compound  functional  remark  result
Zn0.6875Cd0.3125S0.8125Se0.1875/AlAs on GaAs(001)  ML-HSE06 + spin-orbit coupling  this method failed a lab check  band offset VBM(Zn0.6875Cd0.3125S0.8125Se0.1875) − VBM(AlAs) -0.89 eV
In0.6875Al0.3125As0.875P0.125/Al0.1875In0.8125P heterostructure, coherently strained to (001)-oriented InP  ML-HSE06 + spin-orbit coupling  this method failed a lab check  band offset VBM(In0.6875Al0.3125As0.875P0.125) − VBM(In0.8125Al0.1875P) 0.32 eV
In0.25Al0.375Ga0.375As/AlAs heterostructure, coherently strained to (001)-oriented InP  ML-HSE06 + spin-orbit coupling  this method failed a lab check  band offset VBM(In0.25Al0.375Ga0.375As) − VBM(AlAs) 0.28 eV
Ga0.5In0.5As/AlAs heterostructure, coherently strained to (001)-oriented InP  ML-HSE06 + spin-orbit coupling  this method failed a lab check  band offset VBM(In0.5Ga0.5As) − VBM(AlAs) 0.40 eV
In0.1875Ga0.8125As0.9375Sb0.0625/In0.6875Al0.3125As0.5P0.5 heterostructure, coherently strained to (001)-oriented InP  ML-HSE06 + spin-orbit coupling  this method failed a lab check  band offset VBM(In0.1875Ga0.8125As0.9375Sb0.0625) − VBM(In0.6875Al0.3125As0.5P0.5) 0.50 eV
ZnTe0.4375Se0.5625/InAs heterostructure, coherently strained to (001)-oriented Zn0.125Cd0.875Se  ML-HSE06 + spin-orbit coupling  this method failed a lab check  band offset VBM(ZnSe0.5625Te0.4375) − VBM(InAs) -0.32 eV
Si0.03125Ge0.875Sn0.09375/Sn0.03125Ge0.96875 heterostructure, coherently strained to (110)-oriented Ge  ML-HSE06 + spin-orbit coupling  this method failed a lab check  band offset VBM(Si0.03125Ge0.875Sn0.09375) − VBM(Ge0.96875Sn0.03125) 0.12 eV
In0.1875Al0.125Ga0.6875As0.875P0.125/InP heterostructure, coherently strained to (001)-oriented InP  ML-HSE06 + spin-orbit coupling  this method failed a lab check  band offset VBM(In0.1875Al0.125Ga0.6875As0.875P0.125) − VBM(InP) 0.47 eV
In0.5Ga0.5As0.9375P0.0625/AlSb0.75As0.25 heterostructure, coherently strained to (001)-oriented InAs0.25P0.75  ML-HSE06 + spin-orbit coupling  this method failed a lab check  band offset VBM(In0.5Ga0.5As0.9375P0.0625) − VBM(AlAs0.25Sb0.75) -0.16 eV
Ge0.5Si0.5/Ge heterostructure, coherently strained to (001)-oriented GaAs  ML-HSE06 + spin-orbit coupling  this method failed a lab check  band offset VBM(Si0.5Ge0.5) − VBM(Ge) -0.35 eV
AlAs0.8125Sb0.1875/In0.25Al0.6875Ga0.0625As on InP(110)  ML-HSE06 + spin-orbit coupling  this method failed a lab check  band offset VBM(AlAs0.8125Sb0.1875) − VBM(In0.25Al0.6875Ga0.0625As) 0.09 eV
InAs0.5625P0.4375/MgS0.5Te0.5 on GaSb(001)  ML-HSE06 + spin-orbit coupling  this method failed a lab check  band offset VBM(InAs0.5625P0.4375) − VBM(MgS0.5Te0.5) 0.83 eV
In0.9375Ga0.0625As/GaAs0.25P0.75 on GaP(001)  ML-HSE06 + spin-orbit coupling  this method failed a lab check  band offset VBM(In0.9375Ga0.0625As) − VBM(GaAs0.25P0.75) 0.82 eV
Al0.75In0.25N/Ga0.5Al0.5N heterostructure, coherently strained to (0001)-oriented InN  ML-HSE06 + spin-orbit coupling  this method failed a lab check  band offset VBM(In0.25Al0.75N) − VBM(Al0.5Ga0.5N) -0.04 eV
ZnTe/Al0.5Ga0.5As0.3125Sb0.6875 heterostructure, coherently strained to (001)-oriented InP  ML-HSE06 + spin-orbit coupling  this method failed a lab check  band offset VBM(ZnTe) − VBM(Al0.5Ga0.5As0.3125Sb0.6875) -0.35 eV
Ge/Si0.5Ge0.375Sn0.125 heterostructure, coherently strained to (110)-oriented GaAs  ML-HSE06 + spin-orbit coupling  this method failed a lab check  band offset VBM(Ge) − VBM(Si0.5Ge0.375Sn0.125) 0.20 eV
In0.625Ga0.375As0.5625P0.4375/Hg0.1875Zn0.5Cd0.3125Se heterostructure, coherently strained to (001)-oriented InP  ML-HSE06 + spin-orbit coupling  this method failed a lab check  band offset VBM(In0.625Ga0.375As0.5625P0.4375) − VBM(Hg0.1875Zn0.5Cd0.3125Se) 0.50 eV
Ga0.75Al0.25N/In0.1875Al0.375Ga0.4375N heterostructure, coherently strained to (10−10)-oriented GaN  ML-HSE06 + spin-orbit coupling  this method failed a lab check  band offset VBM(Al0.25Ga0.75N) − VBM(In0.1875Al0.375Ga0.4375N) -0.08 eV
Rh/Al0.875Ga0.125As0.625Sb0.375 heterostructure, coherently strained to (110)-oriented GaAs  ML-HSE06 + spin-orbit coupling  this method failed a lab check  band offset VBM(Rh) − VBM(Al0.875Ga0.125As0.625Sb0.375) -0.57 eV
Ge0.53125Si0.46875/In0.125Al0.5Ga0.375As heterostructure, coherently strained to (001)-oriented GaAs  ML-HSE06 + spin-orbit coupling  this method failed a lab check  band offset VBM(Si0.46875Ge0.53125) − VBM(In0.125Al0.5Ga0.375As) 0.46 eV
In0.875Ga0.125As0.5625P0.4375/GaSb heterostructure, coherently strained to (001)-oriented InP  ML-HSE06 + spin-orbit coupling  this method failed a lab check  band offset VBM(In0.875Ga0.125As0.5625P0.4375) − VBM(GaSb) -0.95 eV
ZnO/Ga0.8125In0.1875N heterostructure, coherently strained to (0001)-oriented ZnO  ML-HSE06 + spin-orbit coupling  this method failed a lab check  band offset VBM(ZnO) − VBM(In0.1875Ga0.8125N) -0.12 eV
Ge0.5625Si0.4375/Ge0.125Si0.875 heterostructure, coherently strained to (001)-oriented InP  ML-HSE06 + spin-orbit coupling  this method failed a lab check  band offset VBM(Si0.4375Ge0.5625) − VBM(Si0.875Ge0.125) 0.22 eV
In0.75Al0.1875Ga0.0625As0.75Sb0.25/AlSb0.375P0.625 heterostructure, coherently strained to (110)-oriented AlAs0.0625Sb0.9375  ML-HSE06 + spin-orbit coupling  this method failed a lab check  band offset VBM(In0.75Al0.1875Ga0.0625As0.75Sb0.25) − VBM(AlP0.625Sb0.375) 0.10 eV
CdSe/Zn0.25Cd0.3125Mg0.4375S0.75Se0.25 heterostructure, coherently strained to (001)-oriented InP  ML-HSE06 + spin-orbit coupling  this method failed a lab check  band offset VBM(CdSe) − VBM(Zn0.25Cd0.3125Mg0.4375S0.75Se0.25) 0.69 eV
In0.1875Al0.625Ga0.1875N/AlN heterostructure, coherently strained to (0001)-oriented Al0.25Ga0.75N  ML-HSE06 + spin-orbit coupling  this method failed a lab check  band offset VBM(In0.1875Al0.625Ga0.1875N) − VBM(AlN) 0.36 eV
In0.6875Al0.125Ga0.1875As0.5Sb0.5/In0.125Al0.875Sb on GaAs(001)  ML-HSE06 + spin-orbit coupling  this method failed a lab check  band offset VBM(In0.6875Al0.125Ga0.1875As0.5Sb0.5) − VBM(In0.125Al0.875Sb) 0.00 eV
In0.8125Ga0.1875As0.1875P0.8125/Al0.625In0.375As heterostructure, coherently strained to (001)-oriented InP  ML-HSE06 + spin-orbit coupling  this method failed a lab check  band offset VBM(In0.8125Ga0.1875As0.1875P0.8125) − VBM(In0.375Al0.625As) -0.03 eV
Ge/Al0.3125Ga0.6875P0.125Sb0.875 heterostructure, coherently strained to (110)-oriented Hg0.5Cd0.5S  ML-HSE06 + spin-orbit coupling  this method failed a lab check  band offset VBM(Ge) − VBM(Al0.3125Ga0.6875P0.125Sb0.875) 0.19 eV
Ge0.96875Si0.03125/Sn0.09375Ge0.90625 heterostructure, coherently strained to (110)-oriented Si  ML-HSE06 + spin-orbit coupling  this method failed a lab check  band offset VBM(Si0.03125Ge0.96875) − VBM(Ge0.90625Sn0.09375) -0.24 eV
Ge0.6875Si0.3125/MgSe0.125S0.875 heterostructure, coherently strained to (110)-oriented ZnTe  ML-HSE06 + spin-orbit coupling  this method failed a lab check  band offset VBM(Si0.3125Ge0.6875) − VBM(MgS0.875Se0.125) 2.34 eV
In0.4375Ga0.5625As0.9375Sb0.0625/Al0.125In0.875As heterostructure, coherently strained to (110)-oriented In0.625Ga0.375As  ML-HSE06 + spin-orbit coupling  this method failed a lab check  band offset VBM(In0.4375Ga0.5625As0.9375Sb0.0625) − VBM(In0.875Al0.125As) 0.06 eV